Surrogate-model predictions for possibly hypothetical materials.

## P2O3 (space group C2/c)
ML-r²SCAN+U results
F$_{vib}$(50 K): 86.0 meV atom⁻¹

## Li$_3$Ag$_3$W$_2$O$_6$F$_6$ (space group R$\bar{3}$, no. 148)
ML-r2SCAN results
F$_{vib}$(50 K): 56.0 meV atom⁻¹